Properties predicted by machine learning (not first-principles results)

[ML-HSE06 on a learned potential's paths] tetragonal Cd2 O4 Ti1 (P4_122), O_i migration, path: the easiest: diffusion barrier = 0.8 eV
[ML-HSE06 on a learned potential's paths] triclinic F12 Ra1 Sb2 (P-1), Ra_i migration, ion charge: 2, path: the easiest: diffusion barrier = 1.6 eV
[ML-r²SCAN on a learned potential's paths] monoclinic Ir2 Sm5 (C2/c), Sm vacancy migration, path: the easiest: diffusion barrier = 0.8 eV
[ML-HSE06 on a learned potential's paths] cubic O7 Pt2 Y2 (Fd-3m), O vacancy migration, ion charge: -2, path: the easiest: diffusion barrier = 1.3 eV
[ML-r²SCAN on a learned potential's paths] cubic ordered ZnTe0.75S0.25 (P-43m), Zn_i migration, ion charge: 2, path: the easiest: diffusion barrier = 0.5 eV
[ML-r²SCAN on a learned potential's paths] orthorhombic B5 Ca3 (Cmcm), B vacancy migration, path: the easiest: diffusion barrier = 2.0 eV
[ML-r²SCAN on a learned potential's paths] hexagonal B1 Y1 (P6_3/mmc), B vacancy migration, path: the easiest: diffusion barrier = 1.6 eV
[ML-r²SCAN on a learned potential's paths] tetragonal Ba3 Si2 (P4/mbm), Ba_i migration, path: the easiest: diffusion barrier = 0.1 eV
[ML-HSE06 on a learned potential's paths] tetragonal ordered Sr0.5Ca1.5TiO4 (I-4m2), Ca_i migration, ion charge: 2, path: the easiest: diffusion barrier = 0.4 eV
[ML-r²SCAN on a learned potential's paths] tetragonal Bi2 Rh1 Ti4 (I4/mcm), Bi vacancy migration, path: the easiest: diffusion barrier = 1.5 eV
[ML-r²SCAN on a learned potential's paths] rhombohedral La3 Ni4 O12 (R-3c), O vacancy migration, path: the easiest: diffusion barrier = 0.9 eV
[ML-HSE06 on a learned potential's paths] trigonal Cr4 Cu1 S8 V1 (P3m1), Cu_i migration, ion charge: 3, path: the easiest: diffusion barrier = 0.2 eV
[ML-HSE06 on a learned potential's paths] monoclinic O4 Sc1 Ta1 (C2/m), Sc vacancy migration, ion charge: 3, path: the easiest: diffusion barrier = 1.8 eV
[ML-r²SCAN on a learned potential's paths] trigonal O6 Ra1 W1 Zr1 (P-31c), Ra_i migration, ion charge: 2, path: the easiest: diffusion barrier = 0.8 eV
[ML-r²SCAN on a learned potential's paths] CaMgBe2Te2Se2 (Pmn21), Te migration by the interstitial mechanism, path: the easiest: diffusion barrier = 0.3 eV
[ML-HSE06 on a learned potential's paths] monoclinic Ba1 Mg2 P2 S4 Se4 (P2_1/c), Mg vacancy migration, ion charge: 2, path: the easiest: diffusion barrier = 0.9 eV
[ML-r²SCAN+rVV10 on a learned potential's paths] cubic Ba1 S1 (Fm-3m), S_i migration, path: the easiest: diffusion barrier = 0.4 eV
[ML-r²SCAN on a learned potential's paths] monoclinic Al1 Na1 Sn5 (P2_1), Na vacancy migration, path: the easiest: diffusion barrier = 0.6 eV
[ML-HSE06 on a learned potential's paths] LaTl2BiS6 (P2/m), S migration by the interstitial mechanism, path: the easiest: diffusion barrier = 0.7 eV
[ML-r²SCAN on a learned potential's paths] hexagonal N6 Ta5 (P6_3/mcm), N vacancy migration, path: the easiest: diffusion barrier = 3.9 eV
[ML-r²SCAN on a learned potential's paths] cubic B12 La1 (Fm-3m), B vacancy migration, path: the easiest: diffusion barrier = 2.1 eV
[ML-r²SCAN on a learned potential's paths] monoclinic Ga1 Mg2 Zn1 (P2_1/m), Mg_i migration, path: the easiest: diffusion barrier = 0.1 eV
[ML-r²SCAN on a learned potential's paths] rhombohedral ordered Cd0.2Zn0.8S (R3m), Zn vacancy migration, ion charge: 2, path: the easiest: diffusion barrier = 1.3 eV
[ML-r²SCAN on a learned potential's paths] tetragonal Cs1 Cu11 Si1 (I4/m), Cu vacancy migration, path: the easiest: diffusion barrier = 0.7 eV